# Machine-learning estimates (not first-principles results)

Formula, Space group, Functional, R2SCAN gap without the coupling [eV]
Cs4MgBi2, "Pbca, orthorhombic", ML-DFT (r2SCAN), 0.7
NaBeRbF4, "P2_1/m, monoclinic", ML-DFT (r2SCAN), 7.8
SnGe3H8F8, "P1, triclinic", ML-DFT (r2SCAN), 5.3
PbBAsO5, "R-3m, rhombohedral", ML-DFT (r2SCAN), 4.0
AgGaAlP5, I-4, ML-DFT (r2SCAN), 1.3
N14H10Cl4, P21, ML-DFT (r2SCAN), 4.2
CdSe, P42/mnm, ML-DFT (r2SCAN), 1.2
CdSe2, "Pa-3, cubic", ML-DFT (r2SCAN), 1.0
CsGaP2Se6S, "P2_1/m, monoclinic", ML-DFT (r2SCAN), 1.9
C4H4AgF4S2NbO, "Cmce, orthorhombic", ML-DFT (r2SCAN), 1.9
Sr2HfTe4, "Cmcm, orthorhombic", ML-DFT (r2SCAN), 0.7
Ca(OF2)2(PF6)2, "P-1, triclinic", ML-DFT (r2SCAN), 3.9
Rb2F2(NH3), "P2_1/c, monoclinic", ML-DFT (r2SCAN), 5.7
K2LiTaSe4, "Fddd, orthorhombic", ML-DFT (r2SCAN), 2.4
C3H3Bi7O3, "P-1, triclinic", ML-DFT (r2SCAN), 0.9
SnNO, P21/c, ML-DFT (r2SCAN), 2.4